Calculated results with some random noise added

[approximate HSE06] baddeleyite-type HfO2, Y on the Hf site beside an Y_Hf substitution: binding energy of the pair in charge state -1 = -0.14 eV